Machine-learning estimates, not calculations

P6/mmm ScB2(11-20) on I-4 InPS4(100)
functional: ML-predicted r2SCAN+rVV10
remark: this method failed a lab check: work of separation
interface separation energy: 2.05 J m-2

P-3m1 HfSe2(0001) on P-3m1 Ba5Nb4O15(0001)
functional: ML-predicted r2SCAN+rVV10
interface separation energy: 0.36 J m-2